Formula, Space group, Theory, Im ε_inter at ħω = 1.25 eV
Nb4Mo3Al, P4/mmm, ML-r2SCAN meta-GGA, 49
Ti4GaHgC2, #187, ML-r2SCAN meta-GGA, 24
MgIr2Al5, #71, ML-r2SCAN meta-GGA, 28
ZrRhIrIn, #216, ML-r2SCAN meta-GGA, 17
FeNiRhMn, #216, ML-r2SCAN meta-GGA, 23
Hf4Zn2SbAs, #216, ML-r2SCAN meta-GGA, 28
Fe2IrSn, F-43m, ML-r2SCAN meta-GGA, 19
NdNbCuNiS6, #25, ML-r2SCAN meta-GGA, 9
Na2ZnSn3, #26, ML-r2SCAN meta-GGA, 21
SrMg3Ga3Sn6, #11, ML-r2SCAN meta-GGA, 46
NiGeTe, #29, ML-r2SCAN meta-GGA, 35
CoGa5, #11, ML-r2SCAN meta-GGA, 31